Estimated by a model fitted to DFT

With ML-estimated HSE, we obtain for an As–Lu defect pair (As_{Hf}–Lu_{Hf}) in polar orthorhombic HfO2 (Pca2_1) a binding energy for EF at the CBM (energy cost of separating the pair) of -0.21 eV.